Neural-network predictions for known or invented materials.

Compound	Symmetry	Functional	c-axis electron effective mass [m0]
Ta2Sn2O9	P2/m, monoclinic	ML-r²SCAN	0.57
OsAlBaO5	C2/c, monoclinic	ML-r²SCAN	0.63
K4Li4MgMn3S8	P-1	ML-r²SCAN	2.9
BaH4As2O4	Cm, monoclinic	ML-r²SCAN+rVV10	1.31
Ge4SrI10	I4/m, tetragonal	ML-r²SCAN+rVV10	1.53
AcRhO3	Cmcm	ML-r²SCAN	1.37
Zn2BaN2	I4/mmm, tetragonal	ML-r²SCAN	0.76
AgBSe2	I-42d	ML-r²SCAN	0.29
ZnCeSbN	R-3m, rhombohedral	ML-r²SCAN	8.5
ordered CaTe0.5S0.5	Pmmn, orthorhombic	ML-r²SCAN+rVV10	0.49
K2BiWO8P	Ibca, orthorhombic	ML-r²SCAN	3.7
SnZrO3	Pnma	ML-r²SCAN	0.70